Surrogate-model predictions for possibly hypothetical materials (not calculations):

ML-r²SCAN+rVV10 with HSE06 band edges run on Fm-3m BaS(100) on F-43m ZnS(110) finished: ΔE_c (BaS relative to ZnS) = -0.31 eV
ML-r²SCAN+rVV10 with HSE06 band edges run on Ga2AsP (001) [P-4m2] [zincblende (100)] on Si (100) [Fd-3m], lattice match 2 finished: ΔE_c (Ga2AsP relative to Si) = 0.50 eV
ML-r²SCAN+rVV10 with HSE06 band edges run on Cs2O (10-14) [R-3m] on Sc2O2S (0001) [P63/mmc] finished: ΔE_c (Cs2O relative to Sc2O2S) = -0.16 eV
ML-r²SCAN+rVV10 with HSE06 band edges run on HfS3 (001) [P21/m] on TiO2 (101) [I41/amd] finished: ΔE_c (HfS3 relative to TiO2) = 0.10 eV
ML-r²SCAN+rVV10 with HSE06 band edges run on BeSe (110) [F-43m] on ZrO2 (001) [P42/nmc] finished: ΔE_c (BeSe relative to ZrO2) = 0.99 eV
ML-r²SCAN+rVV10 with HSE06 band edges run on SrCl2 (110) [Fm-3m] on RuP2 (101) [Pnnm] finished: ΔE_c (SrCl2 relative to RuP2) = 2.66 eV
ML-r²SCAN+rVV10 with HSE06 band edges run on BaSiN2 (010) [Cmce] on SrTiO3 (100) [Pm-3m], lattice match 3 finished: ΔE_c (BaSiN2 relative to SrTiO3) = 3.19 eV
ML-r²SCAN+rVV10 with HSE06 band edges run on InAs (100) [F-43m] on LuNiSb (100) [F-43m] finished: ΔE_c (InAs relative to LuNiSb) = -0.62 eV
ML-r²SCAN+rVV10 with HSE06 band edges run on Pmn21 Cu2MgSiS4(010) on F-43m InP(100), fit 2 finished: ΔE_c (Cu2MgSiS4 relative to InP) = 1.03 eV
ML-r²SCAN+rVV10 with HSE06 band edges run on CdS (100) [F-43m] on CuGaO2 (11-20) [R-3m] finished: ΔE_c (CdS relative to CuGaO2) = -0.96 eV
ML-r²SCAN+rVV10 with HSE06 band edges run on BaO (100) [Fm-3m] on AlSb (110) [F-43m] finished: ΔE_c (BaO relative to AlSb) = -0.15 eV
ML-r²SCAN+rVV10 with HSE06 band edges run on CsPbCl3 (110) [Pm-3m] on CdS (10-10) [P63mc] finished: ΔE_c (CsPbCl3 relative to CdS) = 0.15 eV
ML-r²SCAN+rVV10 with HSE06 band edges run on BaMgF4 (010) [Cmc21] on ScAuSn (110) [F-43m] finished: ΔE_c (BaMgF4 relative to ScAuSn) = 2.16 eV
ML-r²SCAN+rVV10 with HSE06 band edges run on InGaN2 (100) [Pmc21] [wurtzite (11-20)] on LiBr (100) [Fm-3m] finished: ΔE_c (InGaN2 relative to LiBr) = -3.25 eV
ML-r²SCAN+rVV10 with HSE06 band edges run on Bi2Te3 (0001) [R-3m] on InGaO3 (0001) [P63/mmc] finished: ΔE_c (Bi2Te3 relative to InGaO3) = -0.57 eV
ML-r²SCAN+rVV10 with HSE06 band edges run on LaInO3 (001) [Pnma] on BaSnO3 (100) [Pm-3m], lattice match 3 finished: ΔE_c (LaInO3 relative to BaSnO3) = 2.39 eV
ML-r²SCAN+rVV10 with HSE06 band edges run on Ag2SiO3 (011) [P212121] on SrF2 (110) [Fm-3m] finished: ΔE_c (Ag2SiO3 relative to SrF2) = -3.48 eV
ML-r²SCAN+rVV10 with HSE06 band edges run on MgCl2 (0001) [P-3m1] on CuInSe2 (101) [I-42d], lattice match 2 finished: ΔE_c (MgCl2 relative to CuInSe2) = 2.98 eV
ML-r²SCAN+rVV10 with HSE06 band edges run on BaS (100) [Fm-3m] on BaZnOS (010) [Cmcm] finished: ΔE_c (BaS relative to BaZnOS) = 0.28 eV
ML-r²SCAN+rVV10 with HSE06 band edges run on NaBr (100) [Fm-3m] on LiF (100) [Fm-3m] finished: ΔE_c (NaBr relative to LiF) = -3.35 eV
ML-r²SCAN+rVV10 with HSE06 band edges run on P-4m2 AlInP2(100) [zincblende (110)] on P31c Si3N4(10-10) finished: ΔE_c (AlInP2 relative to Si3N4) = -2.87 eV
ML-r²SCAN+rVV10 with HSE06 band edges run on F-43m SiC(100) on Cmcm Ta3N5(110) finished: ΔE_c (SiC relative to Ta3N5) = 0.42 eV
ML-r²SCAN+rVV10 with HSE06 band edges run on P63mc BeO(0001)A on P42/mnm SnO2(110) finished: ΔE_c (BeO relative to SnO2) = 5.98 eV
ML-r²SCAN+rVV10 with HSE06 band edges run on Te2SO7 (010) [Pmn21] on BiF3 (010) [Pnma] finished: ΔE_c (Te2SO7 relative to BiF3) = -1.31 eV